# Predictions of a model fitted to DFT for possibly hypothetical materials

Calculations on ScGaHfO5 (Pm) with ML-HSE06 yield a high-frequency relative permittivity of 3.72.

Calculations on HgIn2Te4 (I-4, #82) with ML-HSE06 yield a high-frequency relative permittivity of 9.1.

Calculations on Ca2MnMgO5 (Pnma, #62) with ML-HSE06 yield a high-frequency relative permittivity of 4.31.

With ML-HSE06, we obtain for CaMg4CuBi2O9 (P-1) a high-frequency relative permittivity of 4.12.

Calculations on BaCa9MgAsP6F4 (P-1) with ML-HSE06 yield a high-frequency relative permittivity of 5.94.

Calculations on CuMoS2 (P1) with ML-r2SCAN and r2SCAN+rVV10 yield a high-frequency relative permittivity of 15.0.

With ML-HSE06, we obtain for ZrCdSn3F12 (Fm-3m, #225) a high-frequency relative permittivity of 2.73.

With ML-r²SCAN, we obtain for NaAgSn4F18 (P-4, #81) an ε_∞ (r2SCAN) of 2.23.

With ML-r2SCAN+U and HSE06, we obtain for Ca3Mn2O7 (P63/mcm, #193) a high-frequency relative permittivity of 4.88.

With ML-r²SCAN, we obtain for Ag2AcInSe4 (P3121, #152) an ε_∞ (r2SCAN) of 7.77.

Calculations on Cs3SrPtF9 (R3c, #161) with ML-r²SCAN yield a high-frequency relative permittivity of 2.31.

With ML-r²SCAN, we obtain for Bi3TaO7 (Pna21, #33) an ε_∞ (r2SCAN) of 5.68.

With ML-r²SCAN, we obtain for NaPbBiO3 (P21/m, #11) an ε_∞ (r2SCAN) of 4.77.

With ML-r2SCAN and HSE06, we obtain for NiZn2O3 (C2/m, #12) a high-frequency relative permittivity of 4.46.

Calculations on Sr4Mg2NbO8 (C2/c, #15) with ML-r²SCAN yield a high-frequency relative permittivity of 4.10.

Calculations on Ba6Sr4Mg2Ga2OsTa2W3O30 (P3m1, #156) with ML-r2SCAN+U yield a high-frequency relative permittivity of 5.19.